| Crystal | Functional | Remark | Effective metal work function [eV] |
|---|---|---|---|
| largely disordered LaRe on amorphous ZrO2 | ML-DFT-r2SCAN | a learned potential made the glass; this method failed a lab check | 3.46 |
| crystalline MoTa gate on ZrO2, interfacial oxygen 4.5 nm⁻² | ML-DFT-r2SCAN | a learned potential made the glass; this method failed a lab check | 3.98 |